Sn2CuCaGe in I4mm; ML-DFT (r2SCAN); bandwidth of hyperbolic dispersion: 0.03 eV
Fr2KNbPo4 in I-42m; ML-r2SCAN+rVV10 shifted to the HSE06 gap; refractive index at 589 nm for light polarized along c: 3.0
Ir2Zr3Hf in Pmc21; ML-DFT (r2SCAN); E(lowest non-FM order) − E(FM): -1 meV per magnetic atom
MgF2 in I41/amd; ML-hybrid DFT (HSE06); real part of the refractive index: 1.36